Q: What does ML-r2SCAN give for Y$_{4}$AsSbSe$_{2}$ (P2/m, no. 10)?
A: The plasma frequency is 4.19 eV.

Task: estimate the ML-r2SCAN+rVV10 with HSE06 band edges result for a film of Na$_{2}$O(111) (Fm$\bar{3}$m) on Ca$_{3}$WO$_{6}$(001) (P2$_{1}$/c).
Answer: valence offset (film less substrate) 1.07 eV

Task: estimate the ML-r2SCAN result for the (100) surface of AlAu$_{6}$Se$_{2}$ (P2$_{1}$/m, no. 11).
Answer: surface energy 0.37 J/m²

Q: What does an ML model of the study of adsorption in HSE06 (starting from r2SCAN's structures) give for the (11$\bar{2}$3) surface of CoFeCr$_{4}$Te$_{8}$ (P$\bar{6}$m2, no. 187)?
A: The adsorption energy of S by HSE06 is -0.22 eV.

Task: estimate the ML-r2SCAN result for an YSb gate electrode on Al$_{2}$O$_{3}$ (remark: a learned potential made the glass; this method failed a lab check).
Answer: effective work function 3.48 eV

Q: What does ML-r2SCAN+rVV10 give for Sr2ScP2 (Ibam)?
A: The plasma frequency is 1.58 eV.

Q: What does ML-r2SCAN+rVV10 give for amorphous Si34Ca33Al33 oxide (remark: a learned potential made the glass)?
A: The density is 2.78 g/cm³.

Q: What does ML-r2SCAN+rVV10 give for non-crystalline Y$_{0.72}$Ti$_{0.16}$La$_{0.12}$O$_{x}$ (remark: a learned potential made the glass)?
A: The density is 5.14 g/cm³.